Machine-learning estimates, not calculations

P63/mmc Ti(10-11) on Pnma YScO3(110)
functional: estimated r²SCAN+rVV10
remark: this method failed a lab check: work of separation
work of separation: 2.41 J/m²

rhombohedral SrNiF$_6$(11$\bar{2}$0) grown on marcasite-type OsSb$_2$(010)
functional: estimated r²SCAN+rVV10
work of separation: 1.73 J/m²

L12 Ni$_3$Si(110) grown on α-Pt$_2$Si(101)
functional: estimated r²SCAN+rVV10
work of separation: 4.17 J/m²

cubic ScPt(110) grown on hexagonal Zr$_5$Al$_3$C(10$\bar{1}$0)
functional: estimated r²SCAN+rVV10
work of separation: 3.21 J/m²

orthorhombic PtGe$_2$(110) grown on tetragonal TaAs(101)
functional: estimated r²SCAN+rVV10
work of separation: 2.21 J/m²

Fm-3m HoTe(100) on I41/amd YSi2(001)
functional: estimated r²SCAN+rVV10
work of separation: 1.23 J/m²

α-Pa(101) grown on wurtz-stannite Cu$_2$MgSiS$_4$(010)
functional: estimated r²SCAN+rVV10
remark: this method failed a lab check: work of separation
work of separation: 1.96 J/m²

tetragonal TiAl$_3$(001) grown on hexagonal Nb$_4$AlC$_3$(0001)
functional: estimated r²SCAN+rVV10
work of separation: 4.55 J/m²